Predictions of a model fitted to DFT for known or invented materials (not calculations):

Crystal  Space group  System  Method  Remark  Result
Ba3Ca2O5  P-3m1, No. 164  Mn_{Ca}  ML-HSE06  further charges may be stable  transition level above valence band (0/-1) 3.49 eV
LiCd2InS4  I-42m, No. 121  -  ML-r2SCAN  -  hole mass 1.02 m_e
C14H26Cl4Hg2N2O4P2Se2  P-1, No. 2  -  ML-r2SCAN+rVV10  -  hole mass 6.1 m_e
Ca0.5Pb0.5ZrO3–Sr0.5Ca0.5Zr0.75Ti0.25O3 heterointerface, strained to NdGaO3 (001)  -  -  an ML model of a dielectric-dependent hybrid + SOC  this method failed a lab check  electron barrier from the first layer into the second -0.84 eV
Ag2MnF8  C2/m, No. 12  -  ML-r2SCAN+rVV10  -  estimated band gap 0.46 eV
orthorhombic YGe(010) contact on hexagonal BN(0001)  -  -  ML-r2SCAN+rVV10 with HSE06 band edges  this method failed a lab check  electron barrier 0.76 eV
CaMgZnN2  C2, No. 5  -  ML-r2SCANh  without LO-TO splitting  top optical phonon 622 cm⁻¹
β-Al1.5Ga0.5O3–β-Al1.25Ga0.75O3 heterointerface, strained to β-Ga2O3 (001)  -  -  an ML model of a dielectric-dependent hybrid + SOC  this method failed a lab check  hole barrier from the first layer into the second -0.08 eV
CaCuSeF  P4/nmm, No. 129  -  ML-r2SCAN  -  shear modulus 33.8 GPa
CaAl2ThO6  Pmc21, No. 26  -  ML-r2SCAN  -  hole mass 2.68 m_e
Ba2ZnSO6  P-3m1, No. 164  -  ML-HSE06  -  estimated band gap 4.51 eV
Ba2Sr8Pd  P-1, No. 2  (010) facet  ML-RPBE  -  adsorption energy of C by RPBE 2.78 eV
ZrNi2Si2–diamond(001) interface  -  -  ML-r2SCAN with HSE06 band edges  this method failed a lab check  electron barrier 4.29 eV
VBiSb4PtO15  P-1, No. 2  (1-10) facet  ML-r2SCAN  -  ionization potential 5.79 eV
hexagonal Hf(10-10) contact on orthorhombic BaNb2O6(001)  -  -  ML-r2SCAN+rVV10 with HSE06 band edges  this method failed a lab check  electron barrier 0.33 eV
CaSiN2  I-42d  -  ML-r2SCAN  without LO-TO splitting  top optical phonon 955 cm⁻¹
CaGeP2  I-42d  P vacancy  ML-HSE06  further charges may be stable  transition level above valence band (0/-1) 0.80 eV
SrRh2Al3  P6/mmm, No. 191  -  ML-r2SCAN  -  shear modulus 51 GPa
K4Rb3TlSn4Cl16  P21/c, No. 14  -  ML-r2SCAN+rVV10  -  mean electron mass 1.03 electron masses
Cs3K9La4V8O32  Pnma, No. 62  for T = 300 K  ML-r2SCAN  -  isotopically pure lattice thermal conductivity 0.63 W/(m K)
ThZr2Be13Ga4Cu2  P4/mmm, No. 123  -  ML-revTPSS  -  energy of formation -0.28 eV per atom
HoAsO3  P63cm, No. 185  -  ML-r2SCAN+rVV10  -  mean electron mass 0.93 electron masses
Sr2CuO2Br  R-3m, No. 166  Ba_{Cu}  ML-HSE06  further charges may be stable  transition level above valence band (0/-1) 3.82 eV
Na7Ti3Nb28Si2C28  C2/m, No. 12  (31-2) facet  ML-RPBE  -  adsorption energy of S by RPBE -2.35 eV
CuAu4Si  P-1  -  ML-PBEsol + SOC  -  resistivity at 300 K 18.6 μΩ cm
Y9Mg4Pt  P63/mmc, No. 194  one platinum and one magnesium atom with their lattice sites swapped, charge: 0  ML-r2SCAN  -  energy to exchange two nearby atoms 0.89 eV
melt-quenched amorphous 69.9SiO2–14.5B2O3–6P2O5–9.6GeO2 (mol%)  -  -  ML-r2SCAN  a learned potential made the glass  static dielectric constant 3.93
Ba2AmPaGa6O15  P2/c, No. 13  -  ML-r2SCAN  -  mean electron mass 22.7 electron masses
Pa4SnSb3Pd8  Pnma, No. 62  -  ML-r2SCAN  -  bulk modulus 129 GPa
CrIr gate electrode on a-ZrO2, interfacial oxygen 4.5 nm⁻²  -  -  ML-r2SCAN  a learned potential made the glass; this method failed a lab check  effective work function 4.75 eV
Sr3LaCuOsO5  Cmcm, No. 63  -  ML-r2SCAN  -  mean electron mass 1.38 electron masses
La3NiIr2Ga3  P-62m, No. 189  -  ML-r2SCAN  -  shear modulus 30.2 GPa